Estimated by a model fitted to DFT

{"compound": "MgO", "space_group": "Fm-3m", "system": "Se migration by the interstitial mechanism, rock-salt, charge +2", "method": "ML-estimated HSE06", "migration barrier [eV]": 2.15}
{"compound": "cubic diamond (C)", "system": "substitutional S impurity paired with Li in an interstitial position (S(C)–Li(i))", "method": "ML-HSE06", "remark": "shallow levels aren't counted", "transition level ε(0/1+) measured from the VBM [eV]": 3.59}
{"compound": "HfZrO4", "space_group": "Pc", "system": "vacancy of O next to interstitial Cu, an ordered alloy", "method": "ML-predicted HSE06", "remark": "shallow levels aren't counted", "transition level ε(1-/1+) measured from the VBM [eV]": 4.81}
{"compound": "monoclinic HfO2", "space_group": "P21/c", "system": "vacancy of Hf next to interstitial Ni", "method": "ML-estimated HSE06", "association energy for (V(Hf)–Ni(i))^{1+} formed from V(Hf)^{1-} + Ni(i)^{2+} (energy released on pairing) [eV]": 3.6}
{"compound": "HfSiO4", "space_group": "I41/amd", "system": "C on Si's site next to Mg on Hf's site", "method": "estimated HSE06", "association energy for (C(Si)–Mg(Hf))^{1-} formed from C(Si)^{0} + Mg(Hf)^{1-} (energy released on pairing) [eV]": 1.1}
{"compound": "α-Al2O3", "space_group": "R-3c", "system": "Be substitutional on Al paired with vanadium in an interstitial position", "method": "ML-predicted HSE06", "remark": "shallow levels aren't counted", "transition level ε(0/1+) measured from the VBM [eV]": 4.74}
{"compound": "2H-WSe2", "system": "P substitutional on Se paired with a S substitutional on Se (P(Se)–S(Se))", "method": "estimated HSE06", "association energy for (P(Se)–S(Se))^{0} formed from P(Se)^{0} + S(Se)^{0} (energy released on pairing) [eV]": -0.02}
{"compound": "diamond-cubic Ge", "space_group": "Fd-3m", "system": "interstitial Cr next to interstitial Li", "method": "estimated HSE06", "association energy for neutral pair from neutral constituents (energy released on pairing) [eV]": 0.41}